{"formula": "TiCr2 on InAlAs2(110)", "xc": "ML-r2SCAN with HSE06 band edges", "remark": "this method failed a lab check", "n-SBH [eV]": 0.4}
{"formula": "TiCr₂ on Ge(111)", "xc": "ML-r2SCAN with HSE06 band edges", "remark": "this method failed a lab check", "n-SBH [eV]": 0.5}
{"formula": "Nb3In on β-Ga2O3(001)", "xc": "ML-r2SCAN with HSE06 band edges", "remark": "this method failed a lab check", "n-SBH [eV]": 0.2}
{"formula": "Ca₂N on InGaP₂(001)", "xc": "ML-r2SCAN with HSE06 band edges", "remark": "this method failed a lab check", "n-SBH [eV]": 0.6}
{"formula": "TiN on Si(001)", "xc": "ML-r2SCAN with HSE06 band edges", "remark": "this method failed a lab check", "n-SBH [eV]": 0.6}
{"formula": "Pt₅Ga₃ on AlGaN₂(0001̄)", "xc": "ML-r2SCAN with HSE06 band edges", "remark": "this method failed a lab check", "n-SBH [eV]": 2.3}
{"formula": "ScSe on In₂AsP(110)", "xc": "ML-r2SCAN with HSE06 band edges", "remark": "this method failed a lab check", "n-SBH [eV]": -0.1}
{"formula": "WGe₂ on Cd₂SeTe(001)", "xc": "ML-r2SCAN with HSE06 band edges", "remark": "this method failed a lab check", "n-SBH [eV]": 0.1}